# Approximate values from a learned model for real and hypothetical materials

Compound & Space group & System & Method & Remark & Acceptor ionization energy (0/-1) [eV] \\
\hline
RuBiTe & No. 14 & point defect V_Ru & ML-r2SCAN with HSE06 band edges & further charges may be stable & 0.5 \\
GaICl₆ & No. 4 & point defect O_Cl & ML-r2SCAN+rVV10 with HSE06 band edges & further charges may be stable & 1.8 \\
calcium monoaluminate & #11 & substitutional Bi on the Al site & ML-DD-RSH-CAM & further charges may be stable & 6.8 \\
AlN & No. 186 & point defect Mg_Al & ML-HSE & further charges may be stable & 0.7 \\
GaSr₂CaS₄F & No. 140 & point defect Ni_Ga & ML-r2SCAN with HSE06 band edges & further charges may be stable & 1.4 \\
Mo₃InLiO₈ & No. 156 & point defect Y_In & ML-r2SCAN with HSE06 band edges & further charges may be stable & 2.6 \\
Mo₄ThRb₄O₁₆ & No. 15 & point defect Nb_Th & ML-r2SCAN with HSE06 band edges & further charges may be stable & 4.4 \\
CaZnVO₄F & No. 15 & point defect v_V & ML-r2SCAN with HSE06 band edges & further charges may be stable & 2.8 \\
Ca3MgTi2O8 & I41/a & Ti vacancy & ML-r2SCAN with HSE06 band edges & further charges may be stable & 1.8 \\
AlAgS₂ & No. 122 & point defect P_S & ML-HSE & further charges may be stable & 1.4 \\
ScCuS₂ & No. 156 & point defect Mg_Sc & ML-HSE & further charges may be stable & 0.0 \\
NbLiO₂ & No. 160 & point defect N_O & ML-HSE & further charges may be stable & 0.1 \\
chalcopyrite BeGeAs₂ & - & point defect C_As & ML-r2SCAN with HSE06 band edges & further charges may be stable & 0.0 \\
TiCa₃SrN₄ & No. 88 & point defect V_N & ML-DD-RSH-CAM & further charges may be stable & 3.3 \\
BaLaAuTeSe2 & Cmcm & Mg on La's site & ML-HSE & further charges may be stable & 0.0 \\
ordered In₀.₂Al₀.₈Sb & No. 44 & point defect Pm_In & ML-r2SCAN+rVV10 with HSE06 band edges & further charges may be stable; 4f levels left out & 1.5 \\
Bi4Ti3O12 & Pc & Al on Ti's site & ML-HSE & further charges may be stable & 0.5 \\
ordered Cd₀.₅Zn₀.₅Te & No. 156 & point defect Ni_Cd & ML-HSE & further charges may be stable & 1.0 \\
BeHg₂Te₃ & No. 36 & point defect Cu_Hg & ML-r2SCAN+rVV10 with HSE06 band edges & further charges may be stable & 0.0 \\
KTmSe2 & R-3m & K vacancy & ML-r2SCAN+rVV10 with HSE06 band edges & further charges may be stable; 4f levels left out & 0.2 \\
Ga4SiHg2Se7 & P21/m & Se vacancy & ML-r2SCAN+rVV10 with HSE06 band edges & further charges may be stable & 1.0 \\
TiBa₃O₅ & No. 161 & point defect K_Ba & ML-HSE & further charges may be stable & 0.7 \\
Ag2Al2TeS3 & C2 & Ag vacancy & ML-r2SCAN+rVV10 with HSE06 band edges & further charges may be stable & 0.3 \\
Li2ThN2 & P-3m1 & Li on N's site & ML-r2SCAN with HSE06 band edges & further charges may be stable & 2.7 \\